Properties predicted by machine learning for real and hypothetical materials (not first-principles results):

## ErAu₂–H-terminated diamond(111) interface
ML-r2SCAN meta-GGA results
interfacial energy σ: -0.1 J/m²